* triclinic C$_{18}$H$_{10}$N$_{4}$O$_{4}$Zn (space group P$\bar{1}$): ML-r²SCAN+rVV10 estimated energy band gap 2.67 eV
* Ir(111) bonded to KCl(110): ML-r²SCAN+rVV10 (remark: this method failed a lab check) interface separation energy 0.52 J/m2
* Pd(001) bonded to B-terminated HfB$_{2}$(0001): ML-r²SCAN+rVV10 (remark: this method failed a lab check) interface separation energy 4.83 J/m2
* SmGa2 (space group Cmmm): ML-r2SCAN meta-GGA (remark: 4f levels left out) estimated energy band gap 0.00 eV
* BaAu3GaS4 (space group R32): ML-r2SCAN meta-GGA (remark: without LO-TO splitting) maximum zone-center phonon frequency (no LO-TO splitting) 375 cm^-1
* amorphous Sb$_{7}$Si$_{7}$Se$_{55}$Te$_{31}$: ML-r²SCAN+D3 (remark: a learned potential made the glass) formation energy per atom (ΔE$_{f}$) -0.05 eV/atom
* MgCd3Pb4F24 (space group P-1): ML-r2SCAN meta-GGA electron effective mass 0.66 m_0
* Rb2LiCu2Br7 (space group I4/mmm): ML-HSE06 hybrid DFT estimated energy band gap 0.00 eV
* ScNi contact on ZnSe(001): ML-r2SCAN meta-GGA interface energy -0.70 J/m2
* monoclinic PdICl (space group C2): ML-r²SCAN+rVV10 effective hole mass 1.38 m_0
* CaV4O11 (space group C2/m), neutral Ca vacancy, Ca-rich: ML-r2SCAN meta-GGA E$_{f}$ 11.16 eV
* triclinic CrInF$_{3}$ (space group P$\bar{1}$): ML-r²SCAN+U+rVV10 effective hole mass 1.05 m_0